ML estimates for possibly hypothetical materials (not calculations).

Tl₂Nb₃Se₆ in R32 / ML-r²SCAN, quasi-harmonic to first order / r2SCAN-calculated average linear thermal expansivity at T = 300 K 14.2 ppm/K